Estimates for ideal, clean interfaces

* Nb(110) on SnO(001) (litharge structure): ML-r²SCAN+rVV10 (remark: this method failed a lab check: a work of adhesion's change between two substrates) work of separation (WoS) 1.4 J m⁻²
* Rh(111) on VN(110) (rock salt structure): ML-r²SCAN+rVV10 (remark: this method has passed no lab check, and failed one on pairs that react) work of separation (WoS) 4.1 J m⁻²
* Hf5Si3(10-10) grown on Ti5Al2C3(0001): ML-r²SCAN+rVV10 work of interfacial separation 4.2 J m⁻²
* RuB2(100) grown on Rh(111): ML-r²SCAN+rVV10 work of interfacial separation 4.6 J m⁻²
* scheelite-type SrMoO4(112) with a NiAl(110) overlayer: ML-r²SCAN+rVV10 (remark: this method failed a lab check: a work of adhesion's change between two substrates) work of separation (WoS) 0.8 J m⁻²
* SrRuO3(010) grown on Zr3Te(100): ML-r²SCAN+rVV10 work of interfacial separation 4.9 J m⁻²
* Fm-3m Ba2MgWO6(110) on Fd-3m Si(110): ML-r²SCAN+rVV10 work of interfacial separation 1.6 J m⁻²
* P6/mmm TaB2(10-11) on Fm-3m K2Se(110): ML-r²SCAN+rVV10 (remark: this method failed a lab check: work of separation) work of interfacial separation 0.8 J m⁻²